Ba1 Be2 N4 W1 in P31c, trigonal
functional: ML-r²SCAN
estimated band gap: 2.59 eV

Bi15 In16 O48 W1 in R3, rhombohedral
functional: ML-r²SCAN
estimated band gap: 0.67 eV

As2 Ca6 P1 Sb1 in P21/c, monoclinic
functional: ML-r2SCAN+rVV10
estimated band gap: 1.44 eV

F1 Zn1 in I41/amd, tetragonal
functional: ML-r²SCAN
estimated band gap: 0.73 eV